{"formula": "Lu₄O₅", "sg": "P3₁21, trigonal", "case": "evaluated at temperature T = 300 K", "xc": "ML-r²SCAN+U", "monoisotopic lattice thermal conductivity [W m⁻¹ K⁻¹]": 4.4}
{"formula": "Ag₂InAlI₂S₂", "sg": "P1, triclinic", "xc": "ML-r²SCAN+rVV10", "r2SCAN-BTE orientationally averaged lattice thermal conductivity at 300 K in the isotopically pure limit [W m⁻¹ K⁻¹]": 0.317}
{"formula": "SrRh₂S₄", "sg": "Fd3̄m, cubic", "xc": "ML-r2SCAN", "r2SCAN-BTE orientationally averaged lattice thermal conductivity at 300 K in the isotopically pure limit [W m⁻¹ K⁻¹]": 6.2}
{"formula": "BiGaTiS5", "sg": "P-1", "xc": "ML-r2SCAN", "r2SCAN-BTE orientationally averaged lattice thermal conductivity at 300 K in the isotopically pure limit [W m⁻¹ K⁻¹]": 1.69}
{"formula": "Ba2FeScO6", "sg": "Fm-3m", "case": "at 300 K", "xc": "ML-r2SCAN", "monoisotopic lattice thermal conductivity [W m⁻¹ K⁻¹]": 8.9}
{"formula": "SrPr2PdO5", "sg": "P4/mbm", "xc": "ML-r2SCAN", "r2SCAN-BTE orientationally averaged lattice thermal conductivity at 300 K in the isotopically pure limit [W m⁻¹ K⁻¹]": 2.41}
{"formula": "YSc₇Te₄Se₈", "sg": "Cc, monoclinic", "case": "evaluated at temperature T = 300 K", "xc": "ML-r²SCAN+rVV10", "monoisotopic lattice thermal conductivity [W m⁻¹ K⁻¹]": 2.29}
{"formula": "Mg2CdS3", "sg": "Fdd2", "case": "at 300 K", "xc": "ML-r²SCAN+rVV10", "monoisotopic lattice thermal conductivity [W m⁻¹ K⁻¹]": 6.5}
{"formula": "sodium technetate(VII) (NaTcO₄)", "sg": "P2₁, monoclinic", "xc": "ML-r2SCAN", "r2SCAN-BTE orientationally averaged lattice thermal conductivity at 300 K in the isotopically pure limit [W m⁻¹ K⁻¹]": 0.73}
{"formula": "HfCoSb", "sg": "F4̄3m, cubic", "xc": "ML-r2SCAN", "r2SCAN-BTE orientationally averaged lattice thermal conductivity at 300 K in the isotopically pure limit [W m⁻¹ K⁻¹]": 23.7}
{"formula": "Er₂CuGe₄O₁₂", "sg": "P1̄, triclinic", "case": "evaluated at temperature T = 300 K", "xc": "ML-r2SCAN", "monoisotopic lattice thermal conductivity [W m⁻¹ K⁻¹]": 4.5}
{"formula": "InSn₂At₅", "sg": "P2, monoclinic", "case": "evaluated at temperature T = 300 K", "xc": "ML-r2SCAN", "monoisotopic lattice thermal conductivity [W m⁻¹ K⁻¹]": 0.285}